These notes report only estimates from a machine-learned model of what the named methods would give, not calculations or measurements. Some random noise has been added.

This section concerns a defect pair in single-layer MoSe2 with a single antimony atom replacing Mo next to the Au_Mo substitutional defect, whose neutral-pair binding energy in estimated HSE06 hybrid DFT is about 1.1 eV.
As for the B_Si substitutional defect at the plane of contact between V3Ge (relaxed from COD 1538974) and Si (100) (remark: an idealized interface), the dopant segregation energy (positive if the dopant prefers the semiconductor interior to every interface site) with estimated r2SCAN meta-GGA comes out at -1.61 eV.
The entry for Ru on Y's site next to Sn on Y's site in cubic Y2O3 (Ia-3) records the estimated HSE06 hybrid DFT binding energy (positive if they attract) (between neutral defects) as about 0.3 eV.
At the estimated r²SCAN+rVV10 level, the relaxed adhesion energy (work per area to split the interface, minimized over which surface keeps the impurity) for Ta (110) deposited over 7.9 atoms of silicon per square nanometre on CaF2 (111) (remark: this method failed a lab check: a work of adhesion's change between two substrates) is 0.45 J/m^2.
Based on estimated r2SCAN meta-GGA, the segregation energy for the Sc_i defect at the interface of Mo on Si (110) (remark: an idealized interface) is estimated at -2.5 eV.
Our estimated r²SCAN+rVV10 estimate of the work of separation (relaxed, with the impurity staying on whichever surface gives the lower energy) for Cr (110) on Ta2O5 (111) with 1.3e15 atoms/cm² of hydrogen trapped beneath the film (remark: this method failed a lab check: a work of adhesion's change between two substrates) is about 0.58 J/m^2.
Property: work of adhesion (energy per area to part the interface into relaxed surfaces, leaving the impurity where the energy is lower); system: TiN (001) on LaPO4 (010) with a sheet density of 1.0e15 boron atoms per cm² where the two meet (remark: this method failed a lab check: a work of adhesion's change between two substrates); estimated r²SCAN+rVV10 value: 0.8 J/m^2.
According to estimated HSE06 hybrid DFT, the binding energy Eb for neutral defects (positive = bound) for a chlorine interstitial defect next to a chlorine interstitial defect (Cl_i–Cl_i) in cubic Y2O3 equals 0.3 eV.
For a sodium–arsenic defect pair (Na(Ge)–As(Si)) in zinc-blende SiGe (ordered mixed crystal), the estimated HSE06 hybrid DFT binding energy of the complex for neutral pair from neutral constituents (energy cost of separating the pair) is 2.1 eV.
The binding energy (positive if they attract) (between neutral defects) for As on W's site next to interstitial Sc in 2H-WS2 (P63/mmc), according to estimated HSE06 hybrid DFT, is 1.9 eV.
Note on an interface holding 9.0 atoms of fluorine per square nanometre between CuAu (101) and Zr-terminated ZrB2 (0001) (remark: not checked against measurements): interfacial work of separation with estimated r2SCAN meta-GGA is 0.04 J/m^2.
For α-cristobalite-type SiO2 (101) coated with Pt (001), with hydrogen at a dose of 4.1e14 cm^-2 at the boundary (remark: this method failed a lab check: a work of adhesion's change between two substrates), estimated r²SCAN+rVV10 gives the film-substrate work of separation (including relaxation, with the impurity remaining on the surface where it is more stable) as 0.4 J/m^2.
